{"formula": "Ba3ScSn2O9", "sg": "P-3m1, trigonal", "xc": "ML-r2SCAN+U", "rms Fermi velocity [×10⁵ m/s]": 1.52}
{"formula": "Ti3Mn9ZnCu6Pd3", "sg": "P3m1, trigonal", "xc": "ML-DFT (r2SCAN)", "rms Fermi velocity [×10⁵ m/s]": 2.02}
{"formula": "Mg4TiPt5", "sg": "P4/mmm", "xc": "ML-DFT (r2SCAN)", "rms Fermi velocity [×10⁵ m/s]": 6.69}
{"formula": "Ca21Sc3Pt2Au14", "sg": "P63/mmc", "xc": "ML-DFT (r2SCAN)", "rms Fermi velocity [×10⁵ m/s]": 2.61}